| compound | theory | remark | Young modulus [GPa] |
|---|---|---|---|
| Bi0.7Zr0.3O1.65 glass | ML-r²SCAN+rVV10 | a learned potential made the glass | 59 |
| Si0.79Mg0.21OxNy glass (N/(N+O) = 0.23) | ML-r²SCAN+rVV10 | a learned potential made the glass | 110 |